ML-HSE predicts that Mn2ZnBiSbAsO12 (space group P312) has an estimated Eg of 1.84 eV. ML-HSE gives the terbium lutetium sulfide TbLuS3 (space group Pnma) (remark: 4f levels left out) an estimated Eg of 2.42 eV.